AgTe<sub>2</sub>I homobilayer
functional: ML-r2SCAN+rVV10
remark: this method failed a lab check
work of separation: 0.32 J/m²

interface of Hg<sub>x</sub>Cd<sub>1−x</sub>Te (x = 0.6875) with MgTe, coherently strained to (001)-oriented Hg<sub>0.125</sub>Cd<sub>0.875</sub>Te
functional: ML-HSE06+SOC
remark: this method failed a lab check
E<sub>c</sub>(MgTe) - E<sub>c</sub>(Hg<sub>0.6875</sub>Cd<sub>0.3125</sub>Te): 1.7 eV

Pd2B on GaN(000-1)
functional: ML-r2SCAN with HSE06 band edges
remark: this method failed a lab check
barrier height Φ<sub>Bn</sub>: 0.8 eV

Sr<sub>2</sub>ZnN<sub>2</sub>(110) deposited on rhombohedral InSe(0001)
functional: ML-r2SCAN+rVV10 with HSE06 band edges
E<sub>v</sub>(Sr<sub>2</sub>ZnN<sub>2</sub>) - E<sub>v</sub>(InSe): 0.9 eV